At the ML-DFT-r2SCAN level, In2 Mg2 Si1 (P4/mbm) shows a shear modulus μ of 14 GPa. At the ML-DFT-r2SCAN level, Hg1 Se5 Si1 Sr2 (P21/c) shows an enthalpy of formation of -1.3 eV atom⁻¹. According to ML-r2SCAN+rVV10, Mg1 O4 W1 (C2/c) (remark: without LO-TO splitting) has a top zone-centre optical mode of 932 cm-1. According to ML-DFT-HSE06, Br3 Cl3 I3 Rb3 Y2 (P-1) has an estimated band-gap energy of 4.6 eV. According to ML-r2SCAN with HSE06 band edges, a film of Lu5Si3 on GaP(001) (remark: this method failed a lab check) has an electron Schottky barrier of 0.8 eV. At the ML-HSE06+SOC level, GaAs/In0.125Al0.875As0.6875P0.3125 (substrate: AlP(001)) (remark: this method failed a lab check) shows a conduction band offset (In0.125Al0.875As0.6875P0.3125 relative to GaAs) of -0.4 eV. At the ML-r2SCAN with HSE06 band edges level, a film of RuSb on GaN(0001) (remark: this method failed a lab check) shows an electron Schottky barrier of 0.4 eV. At the ML-DFT-r2SCAN level, ZrCu3Si13NiOs6 (C2) shows an estimated band-gap energy of 0.0 eV.